| crystal | space group | system | theory | remark | result |
|---|---|---|---|---|---|
| LuAl4Sb3O15 | Fddd | T/K = 300 | ML-DFT (r2SCAN) | - | median velocity of the phonons responsible for heat conduction 3.7 km/s |
| MnW2As | P-62m | - | ML-DFT (r2SCAN) | - | width of the energy range where the principal components of Re ε differ in sign 0.00 eV |
| Ca3Nb2O8 | C2/c | - | ML-DFT (r2SCAN) | - | transverse sound velocity 3.0 km/s |
| ScAsO4 (scandium arsenate) | P-1 | (001) face, from the bulk band edges | ML-DFT (r2SCAN) | - | EA 3.7 eV |
| YNi2Al | Fm-3m | - | ML-DFT (r2SCAN) | - | real part of the relative permittivity at 633 nm -4 |
| Hf2TiSnN | P4/mmm | - | ML-DFT (r2SCAN) | - | absorptive part of the interband relative permittivity at 2 eV 17 |
| Al5C3N(0001) covered by WSi2(001) | - | - | ML-r²SCAN+rVV10 | - | minimum interfacial distance 2.0 Å |
| glassy Al$_{0.56}$Hf$_{0.29}$Ta$_{0.15}$O$_{0.718}$N$_{0.718}$ | - | - | ML-r²SCAN+rVV10 | a learned potential made the glass | average bond distance 1.98 Å |
| Ba2P2O7 (barium pyrophosphate) | P-1 | T/K = 300 | ML-DFT (r2SCAN) | - | median lifetime of heat-carrying phonons 5 ps |
| Cd7Ga3Sb3S7 | Pmm2 | - | ML-DFT (r2SCAN) | - | highest phonon frequency ω_max 355 cm^-1 |
| Mg2NbBeB5 | P3m1 | - | ML-DFT (r2SCAN) | - | Young modulus 313 GPa |
| VNb(101) surface | Immm | - | ML-DFT (r2SCAN) | - | isotropic surface stress f (tensile positive) 1.9 N/m |
| Ba3Hf4Zr5Zn8Pt | P4/mmm | - | ML-DFT (r2SCAN) | - | bulk resistivity times mean free path along the axis where the product is largest 131 ×10⁻¹⁶ Ω m² |
| V7Fe49Ni16 | P-31m | - | ML-DFT (r2SCAN) | - | single-crystal elastic constant C44 75 GPa |
| Y2PdIr2 | C2/m | - | ML-DFT (r2SCAN) | - | absorptive part of the interband relative permittivity at 2 eV 22 |
| Sr2Ni3Zn5 | Ibam | - | ML-DFT (r2SCAN) | - | lowest bare plasma energy over all polarisations 3.1 eV |
| ScTa2Ti3B6Mo | P4mm | - | ML-DFT (r2SCAN) | - | real part of the relative permittivity at 633 nm 5 |
| MoSe6IBr6 | P-1 | - | ML-r²SCAN+U+rVV10 | - | saturation magnetization 0.02 T |
| La2Y9Mg22Nb | P63mc | - | ML-DFT (r2SCAN) | - | net magnetization 0.00 μ_B/atom |
| CuIn2WO4 | P-1 | - | ML-DFT (r2SCAN) | - | B/G 2.3 |
| CeNAt | P4/nmm | - | ML-r²SCAN+rVV10 | - | conduction-band effective mass parallel to the ab plane 20 m₀ |
| Hf3Sn2B4 | P-6m2 | - | ML-DFT (r2SCAN) | - | spectral reflectance R(λ) at 633 nm 54 % |
| Sc2CrAlC | P4/mmm | - | ML-DFT (r2SCAN) | - | absorptive part of the interband relative permittivity at 1 eV 18 |
| GaTaO4 (gallium tantalate) | Pbcn | - | ML-DFT (r2SCAN) | - | average ħω_LO 80 meV |